compound, symmetry, theory, cohesive energy [eV/atom]
Ca2Ru3Zn4, Fmmm, ML-DFT-r2SCAN, 3.31